Estimates for ideal, clean interfaces

Within surrogate r2SCAN+rVV10, F-43m AlP(110) on Pm-3m K3OI(100) is found to have an interfacial work of separation of 1.16 J/m^2.
HfH2 (101) (I4/mmm) on a TaP (101) (I4_1md) substrate was studied in surrogate r2SCAN+rVV10, where its interfacial work of separation equals 2.98 J/m^2.
TiO2 (100) (P4_2/mnm) on a KCl (100) (Fm-3m) substrate was studied in surrogate r2SCAN+rVV10, where its interfacial work of separation equals 0.36 J/m^2.
Within surrogate r2SCAN+rVV10, Fm-3m Ag(110) on F-43m AlSb(110) (remark: this method failed a lab check: work of separation) is found to have an interfacial work of separation of 1.13 J/m^2.
Ag2O3 (010) (Fdd2) on a SrMoO4 (001) (I4_1/a) substrate was studied in surrogate r2SCAN+rVV10, where its interfacial work of separation equals 1.16 J/m^2.
TiRu (110) (Pm-3m) on a Cu2O (110) (Pn-3m) substrate was studied in surrogate r2SCAN+rVV10 (remark: this method failed a lab check: work of separation), where its interfacial work of separation equals 3.14 J/m^2.
Within surrogate r2SCAN+rVV10, Pd (100) (Fm-3m) on a ZnTe (100) (F-43m) substrate (remark: this method failed a lab check: work of separation) is found to have an interfacial work of separation of 2.34 J/m^2.
Within surrogate r2SCAN+rVV10, R-3m NaHF2(11-20) on I-42d AgInSe2(101) is found to have an interfacial work of separation of 0.51 J/m^2.
P6/mmm TaB2(10-12) on Pmc21 AlGaN2(010) [wurtzite (10-10)] was studied in surrogate r2SCAN+rVV10 (remark: this method failed a lab check: work of separation), where its interfacial work of separation equals 2.29 J/m^2.
R-3m NiCl2(0001) on Fd-3m ZnCr2O4(110) was studied in surrogate r2SCAN+rVV10, where its interfacial work of separation equals 0.3 J/m^2.
Within surrogate r2SCAN+rVV10, NiMnSb (110) (F-43m) on a CaS (100) (Fm-3m) substrate (remark: this method failed a lab check: work of separation) is found to have an interfacial work of separation of 0.8 J/m^2.
Within surrogate r2SCAN+rVV10, NdSe (100) (Fm-3m) on a SrTl (111) (Pm-3m) substrate is found to have an interfacial work of separation of 0.89 J/m^2.